Calculated results with some random noise added

We ran approximate HSE06 on La on Hf's site next to interstitial H in HfO2 (space group Pca21) and found that its association energy (Fermi energy at mid-gap, positive = bound) is -0.01 eV.